compound & space group & theory & predicted band gap [eV] \\
\hline
Ca2MnNb2O8 & C2/c & ML-DFT-HSE06 & 3.91 \\